Surrogate-model predictions

Task: estimate the ML-estimated r2SCAN+rVV10 result for YGa2 (10-11) [P6/mmm]/Pm (0001) [P63/mmc].
Answer: separation work 2.26 J/m2

Q: What does ML-estimated r2SCAN+rVV10 give for Nb (110) [Im-3m]/Al2O3 (01-12) [R-3c] (remark: this method failed a lab check: work of separation)?
A: The separation work is 1.9 J/m2.

Task: estimate the ML-estimated r2SCAN+rVV10 result for Cu (001) on CaF2 (110) (remark: this method failed a lab check: a work of adhesion's change between two substrates).
Answer: ideal work of separation (W_sep) 0.53 J/m2

Task: estimate the ML-estimated r2SCAN+rVV10 result for RuSi (110) [P213]/GaN (100) [F-43m].
Answer: separation work 3.86 J/m2

Task: estimate the ML-estimated r2SCAN+rVV10 result for Bi2Ir2O7 (111) [Fd-3m]/TaTe2 (20-1) [C2/m].
Answer: separation work 1.14 J/m2

Task: estimate the ML-estimated r2SCAN+rVV10 result for MnAl (001) [P4/mmm]/Sc3InN (111) [Pm-3m].
Answer: separation work 2.89 J/m2

Q: What does ML-estimated r2SCAN+rVV10 give for C2/c NdNbO4(010) on I4/mcm TlSe(100)?
A: The separation work is 0.48 J/m2.

Q: What does ML-estimated r2SCAN+rVV10 give for Ni2Si (101) [Pnma]/TlI (010) [Cmcm] (remark: this method failed a lab check: work of separation)?
A: The separation work is 0.9 J/m2.